ML-r2SCAN+rVV10 gives ML HfSe<sub>2</sub> on a Bi(0001) electrode a unrelaxed work of separation of 0.29 J/m².
ML-r2SCAN+rVV10 predicts that ML GaTe on a Pd(111) electrode has a unrelaxed work of separation of 1.44 J/m².
ML-r2SCAN+rVV10 predicts that ML phosphorene on an AuIn<sub>2</sub>(111) electrode has a unrelaxed work of separation of 0.59 J/m².
ML-r2SCAN+rVV10 gives ML arsenene on a NiSi<sub>2</sub>(111) electrode a unrelaxed work of separation of 0.73 J/m².
ML-r2SCAN+rVV10 predicts that ML GeS on a Pt(100) electrode has a unrelaxed work of separation of 3.13 J/m².
ML-r2SCAN+rVV10 gives monolayer ZrS3 on Pt3Sn(111) a unrelaxed work of separation of 0.86 J/m².
ML-r2SCAN+rVV10 predicts that ML antimonene on a Cu<sub>3</sub>Au(111) electrode has a unrelaxed work of separation of 1.13 J/m².
ML-r2SCAN+rVV10 predicts that ML phosphorene on a Mo(110) electrode has a unrelaxed work of separation of 4.83 J/m².